a-SiO2/a-HfO2 (oxide layer: 50% Mg + 50% Ti, 3.6×10¹⁴ cations/cm²) by ML-r²SCAN (remark: a learned potential made the glass; this method failed a lab check; the HfO2 is largely crystalline) => gate threshold voltage shift -0.180 V